Estimates, from a fitted model

Caption: Cs$_{3}$Ga$_{3}$Te$_{6}$CuS unit cell. ML-estimated bandgap: 0.9 eV.
ML-estimated band gap E_g of Li$_{2}$Ti$_{5.13}$Ge$_{0.87}$O$_{13}$ at 300 K: 2.81 eV
As discussed, the ML-estimated coefficient of thermal conductivity of Ba3In2I2O5 is 0.022 W/(cm K).
praseodymium titanate is associated with an ML-estimated formation energy of -3.62 eV atom⁻¹.
Correction: the ML-estimated band gap of Li$_{0.5}$Na$_{0.5}$Si$_{2}$N$_{3}$ is 5.59 electron-volts.
ML-estimated refractive index of SrNH$_{2}$ClO$_{3}$ at 300 K: 1.65